ML estimates (not calculations):

crystal; symmetry; case; theory; remark; result
RbAlGaSiBiO₈; P-1, triclinic; (010) surface, from the bulk band edges; ML-HSE06; -; valence band maximum below the vacuum level 6.76 eV
melt-quenched amorphous aluminum-germanium-tellurium-selenium (26 at.% Al, 6 at.% Ge, 29 at.% Te and 39 at.% Se); -; -; ML-r²SCAN+rVV10; a learned potential made the glass; density 4.49 g/cm^3
K₂Te₃S₄; Fmmm, orthorhombic; -; ML-HSE06; -; predicted electronic band gap 1.39 eV
InSbS₃(001) [Pnma] on top of BN(110) [F-43m]; -; -; ML-r²SCAN+rVV10 with HSE06 band edges; -; hole barrier from InSbS₃ into BN 0.85 eV
Ga₄SnTe₅S; P-6m2, hexagonal; Ga vacancy (V_Ga); ML-r²SCAN with HSE06 band edges; further charges may be stable; acceptor ionization energy (-1/0) 0.03 eV
Hf₅Co₉Si₇; P-4m2, tetragonal; -; ML-r²SCAN; -; E_f -0.70 eV per atom
melt-quenched amorphous hafnium-selenium (42 at.% Hf and 58 at.% Se); -; -; ML-r²SCAN+rVV10; a learned potential made the glass; E 69 GPa
P₀.₇In₀.₃O₂.₂/ML MoSe₂ insulator-semiconductor interface; -; -; ML-r²SCAN with hybrid band edges; "a learned potential made the glass; this method failed a lab check"; CBO (barrier for electrons) 0.98 eV
PtTe contact to Si(111); -; -; ML-r²SCAN with HSE06 band edges; this method failed a lab check; n-type Schottky barrier height 0.67 eV
SrO-terminated cubic perovskite-structured SrTiO₃(001) with a Re(0001) overlayer; -; -; ML-r²SCAN+rVV10; this method failed a lab check; W_sep 0.92 J/m2
amorphous SiO2/HfO2 with an oxide layer of 75% Cs and 25% Tc; -; -; ML-r²SCAN; "a learned potential made the glass; this method failed a lab check; the HfO2 is largely crystalline"; ΔVt -1.576 V
melt-quenched amorphous Si/Mg/Al-doped HfO₂ (12 cation % Si, 6 cation % Mg and 5 cation % Al); -; -; ML-r²SCAN with HSE06's shift; "a learned potential made the glass; this method failed a lab check"; predicted Tauc gap 5.63 eV